Surrogate-model predictions

Task: estimate the ML-estimated HSE06 hybrid DFT result for the complex formed by a silver atom occupying an aluminum lattice site and a gallium atom occupying an aluminum lattice site in theta-Al2O3 (remark: shallow levels aren't counted).
Answer: double acceptor level (1-/2-) above E_v 2.34 eV

Q: What does surrogate HSE06 hybrid DFT give for the complex formed by an oxygen vacancy and lithium in an interstitial position in baddeleyite-type HfO2 (remark: shallow levels aren't counted)?
A: The acceptor level (0/1-) above E_v is 5.16 eV.

Q: What does ML-predicted HSE06 hybrid DFT give for the complex formed by a zinc atom occupying a silicon lattice site and vanadium in an interstitial position in alpha-quartz SiO2 (remark: shallow levels aren't counted)?
A: The donor level (1+/0) above E_v is 2.96 eV.

Task: estimate the estimated HSE06 hybrid DFT result for the complex formed by a fluorine atom occupying a silicon lattice site and a silicon vacancy in 4H-SiC (remark: shallow levels aren't counted).
Answer: double donor level (2+/1+) above E_v 0.65 eV

Q: What does surrogate HSE06 hybrid DFT give for the complex formed by an indium atom occupying a zirconium lattice site and hydrogen in an interstitial position in m-ZrO2 (remark: shallow levels aren't counted)?
A: The donor level (1+/0) above E_v is 0.38 eV.